Surrogate-model predictions

When a hexagonal Zr5Si3(10-10)/hexagonal Ta2GaC(0001) junction is calculated with ML-predicted r²SCAN+rVV10, the work of separation is 4.68 J/m².
When R-3m Ba3V2O8(0001) on Pnnm FeP2(001) is calculated with ML-predicted r²SCAN+rVV10, the work of separation is 0.97 J/m².